Surrogate-model predictions

crystal  symmetry  system  functional  result
4H-SiC  -  nearest-neighbour pair of substitutional Ta on the C site and an interstitial O atom  surrogate HSE06  binding energy for Ta_C(+2) + O_i(+1) → Ta_C–O_i(+3) 0.95 eV
alpha-Al2O3  R-3c  F_O-N_i complex  surrogate HSE06  binding energy with the Fermi level at mid-gap 1.1 eV